ML-r2SCAN with HSE06 band edges gives Ru₂Si on top of 3C-SiC(001) (remark: this method failed a lab check) an electron barrier of 0.62 eV. ML-r2SCAN+rVV10 predicts that the interface between copper(111) and MnP-structured nickel monosilicide (210) (remark: this method failed a lab check) has a work of separation of 3.06 J/m². ML-r2SCAN meta-GGA gives neutral v_Mn in La₂Mn₂C₃ in C2/m, monoclinic (Mn-rich) a formation energy of 2.07 eV. ML-r2SCAN with HSE06 band edges gives NbPd₃ on top of α-Ga₂O₃(0001) (remark: this method failed a lab check) an electron barrier of 0.83 eV. ML-r2SCAN+rVV10 predicts that the interface between palladium(111) and C49-structured hafnium disilicide (101) (remark: this method failed a lab check) has a work of separation of 4.29 J/m². ML-HSE06 hybrid DFT predicts that amorphous Y47B43Sc10 oxide (remark: a learned potential made the glass) has an estimated gap with tail states of 5.51 eV. ML-r2SCAN+U predicts that Ca₂NiVO₆ in P2₁/m, monoclinic has a shear modulus of 74 GPa. ML-r2SCAN+rVV10 predicts that neutral v_Y in YNbCo₂Sb₂ in Pmn2₁, orthorhombic (Y-rich) has a formation energy of 4.52 eV. ML-r2SCAN with hybrid band edges gives Ta₀.₆Mg₀.₄O₁.₉ on top of 4H-SiC (remark: a learned potential made the glass; this method failed a lab check) an electron barrier of 0.52 eV. ML-r2SCAN meta-GGA predicts that CrMo₇ in Im3̄m, cubic has a formation energy of 0.05 eV/atom. ML-r2SCAN meta-GGA predicts that SiO₂/HfO₂ (amorphous, oxide dipole layer with Sc/Sm = 75/25) (remark: a learned potential made the glass; this method failed a lab check; the HfO2 is largely crystalline) has a threshold shift of -0.225 V. ML-r2SCAN meta-GGA predicts that the zirconia–crystalline yttrium interface (remark: a learned potential made the glass) has a unrelaxed work of separation of 5.00 J/m². ML-r2SCAN meta-GGA gives Ta₅Bi₂AsO₁₃ in Pmm2, orthorhombic an estimated band gap of 0.00 eV. ML-r2SCAN meta-GGA gives NbTa₁₁Ge₂₄ in P6̄, hexagonal a formation energy of -0.17 eV/atom. ML-r2SCAN meta-GGA predicts that the (110) facet of Mg₄Sc₂Al₄Ag in Immm, orthorhombic has a work function of 3.79 eV. ML-r2SCAN meta-GGA gives the (101̄0) facet of Ti₃S₄ in P6₃/m, hexagonal an adsorption energy of O by r2SCAN of -3.15 eV.